{"formula": "Sc₉Fe₃O₂", "sg": "No. 164", "xc": "ML-r2SCAN meta-GGA", "log moment slope with log volume": 1.35}
{"formula": "CdAu2O4", "sg": "Fddd", "xc": "ML-r2SCAN+rVV10 and r2SCAN", "electron Frohlich coupling": 1.40}